Estimated by a model fitted to DFT

surrogate r2SCAN+rVV10 run on cubic Nb3Al2C(110)/cubic HfRu(110) interface finished: ideal work of separation = 3.77 J m-2
surrogate r2SCAN+rVV10 run on tetragonal TiH2(101)/rock-salt LiI(100) interface (remark: this method failed a lab check: work of separation) finished: ideal work of separation = 0.29 J m-2
surrogate r2SCAN+rVV10 run on Fd-3m NdMg2(100) on Fm-3m InTe(100) finished: ideal work of separation = 1.78 J m-2
surrogate r2SCAN+rVV10 run on fcc Rh(111)/rock-salt TbTe(100) interface finished: ideal work of separation = 2.75 J m-2
surrogate r2SCAN+rVV10 run on cubic MgPd(110)/orthorhombic YSi(010) interface finished: ideal work of separation = 2.09 J m-2
surrogate r2SCAN+rVV10 run on Mo(110)/FeB-type ZrSi(111) interface (remark: this method has passed no lab check, and failed one on pairs that react) finished: ideal work of separation = 4.15 J m-2
surrogate r2SCAN+rVV10 run on trigonal Ti6O(0001)/tetragonal MoO2(101) interface finished: ideal work of separation = 5.14 J m-2
surrogate r2SCAN+rVV10 run on orthorhombic Si2N2O(110)/cubic Sc4C3(100) interface finished: ideal work of separation = 3.02 J m-2
surrogate r2SCAN+rVV10 run on tetragonal Ti5Se4(110)/hcp Er(10-10) interface finished: ideal work of separation = 1.86 J m-2
surrogate r2SCAN+rVV10 run on cubic BaNbO3(100)/cubic BaO(100) interface (remark: this method failed a lab check: work of separation) finished: ideal work of separation = 2.77 J m-2
surrogate r2SCAN+rVV10 run on Ag(001)/Sn-terminated 211 MAX-type Ti2SnC(0001) interface (remark: this method has passed no lab check, and failed one on pairs that react) finished: ideal work of separation = 1.85 J m-2
surrogate r2SCAN+rVV10 run on cubic Cu3Au(100)/tetragonal Cu2WS4(001) interface (remark: this method failed a lab check: work of separation) finished: ideal work of separation = 1.17 J m-2